Estimates, from a fitted model

Columns: ML-estimated band gap [eV]; ML-estimated bulk modulus [GPa]
Cd3As1.02P0.98: 0.21 60
P3Pb10Br3O13: 3.28 32.7
In9KTe14: 1.12 21.7
Zr0.49Cd0.51O2: 3.86 168
Sr3GeO5 (Pnma): 4.72 75
Zn3O2Cl2: 4.21 58
Ge0.7Si0.3Se2: 2.31 23.4
ZrSe2.9S0.1: 1.18 42.1